| Crystal | Symmetry | System | Functional | Remark | Result |
|---|---|---|---|---|---|
| O7 P1 Sm3 | C2/m | - | ML-r²SCAN | - | effective mass of electrons 0.69 m₀ |
| amorphous Si21Sn25Se54 | - | - | ML-r2SCAN+rVV10 | a learned potential made the glass | mass density ρm 4.36 g/cm3 |
| In9 Ni4 Pd2 Sc6 | P4̄m2 | - | ML-r²SCAN | - | intraband plasma frequency 3.16 eV |
| film of Nb(110) on antifluorite-structured Na₂O(111) | - | - | ML-r2SCAN+rVV10 with HSE06 band edges | - | φBn 2.31 eV |
| O4 Rb2 Rh1 | C2/m | - | ML-LDA | - | bulk modulus 33.2 GPa |
| (141) F11 O8 Tm9 surface | Imm2 | - | ML-r2SCAN+rVV10 | - | E_surf 1.06 J/m^2 |
| LaMg3B8 | R3m | - | ML-r²SCAN | - | intraband plasma frequency 4.55 eV |
| cubic Laves phase PrMg₂(100)/tetragonal ThOTe(001) contact | - | - | ML-r2SCAN+rVV10 with HSE06 band edges | this method failed a lab check; 4f levels left out | φBn -0.33 eV |
| a-Si₂₄.₉Ta₆.₉Y₂.₈O₅₃.₆N₁₁.₈ | - | - | ML-HSE06 | a learned potential made the glass | estimated energy gap including band tails 3.87 eV |
| ZnCu2O4 | I41/a | Cu and Zn on each other's sites, charge: 0 | ML-r2SCAN+U | - | antisite pair formation energy (nearby sites) 1.36 eV |
| NiSi₂(111)/1L-SnSe₂ | - | - | ML-r2SCAN+rVV10 with HSE06 band edges | this method failed a lab check | φBn 0.02 eV |
| O12 Si5 Zn2 | P2 | - | ML-r2SCAN, quasi-harmonic to first order | - | r²SCAN orientation-averaged coefficient of linear thermal expansion at 300 K 5.1 ×10⁻⁶ K⁻¹ |
| Fe3 Si1 | Pm3̄m | - | ML-r²SCAN | - | mean linear CTE at 300 K 11.2 ×10⁻⁶ K⁻¹ |
| InP/InAs0.1875P0.8125 on In0.9375Ga0.0625As(001) | - | - | ML-HSE06 with spin–orbit coupling | this method failed a lab check | valence band step from InAs₀.₁₈₇₅P₀.₈₁₂₅ to InP -0.06 eV |
| rhombohedral Sb₂Te₃(0001)/hexagonal Ru(0001) interface | - | - | ML-r2SCAN+rVV10 | this method failed a lab check | ideal work of separation 1.85 J/m^2 |
| Mo15 Se12 Ta8 Te10 | P2/c | - | ML-r²SCAN | without LO-TO splitting | highest Γ-point phonon frequency 317 cm^-1 |
| C1 N2 O2 Y2 | P3̄m1 | Y vacancy diffusion, ion charge: 3, path: the easiest | ML-HSE06 on a learned potential's paths | - | migration energy barrier 2.58 eV |
| (0001) Hf3 K1 N4 surface | R3̄m | - | ML-r²SCAN | - | electron work function 2.52 eV |
| Cd1 Cr2 O6 Sn1 | R3 | - | ML-r2SCAN+U, with HSE06's ε∞ | - | total (electronic + ionic) dielectric constant 12.0 |
| Ca4AcY7Hf4Se24 | Cm | - | ML-r2SCAN+U and HSE06 | - | total (electronic + ionic) dielectric constant 17.6 |
| Rh2AuSi4 | Cmcm | - | ML-r²SCAN | - | bulk modulus 169 GPa |
| hexagonal WN(0001)/antifluorite Na₂O(110) contact | - | - | ML-r2SCAN+rVV10 with HSE06 band edges | this method failed a lab check | φBn 0.22 eV |
| B2 Ir1 Rh1 S6 | R3̄ | - | ML-r²SCAN | - | valence-band hole effective mass 0.99 m₀ |
| F4 Rb2 Zn1 | Cmce | - | ML-r2SCAN+U+rVV10 | - | bulk modulus 48.4 GPa |
| Cr2 La1 O8 Sr3 | P2 | - | ML-r2SCAN+U | - | effective mass of electrons 5.0 m₀ |
| Bi2 Ge3 O8 Pt1 | P1̄ | - | ML-r²SCAN | - | effective mass of electrons 0.69 m₀ |
| Ni21Pb7C8 | C2/m | - | ML-r²SCAN | - | formation energy from the elements 0.05 eV/atom |
| glassy 97SiO₂-3TiO₂ (mol%) | - | - | ML-r2SCAN+rVV10 | a learned potential made the glass | Young's modulus E 66 GPa |
| a-Si-Ta-Mg-O (cation ratio Si:Ta:Mg = 52:33:15) | - | - | an ML model of a learned potential | - | ρ_mass 4.12 g/cm3 |
| a-Ge-W-Si-O (cation ratio Ge:W:Si = 75:17:8) | - | - | ML-r2SCAN+rVV10 | a learned potential made the glass | Young's modulus E 41.5 GPa |
| Sn | I4₁/amd | cobalt dissolved at low concentration | ML-r²SCAN | - | E_sol relative to the pure solute element 1.30 eV |
| Sn(100)/1L-HfS₂ | - | - | ML-r2SCAN+rVV10 with HSE06 band edges | this method failed a lab check | φBn 0.28 eV |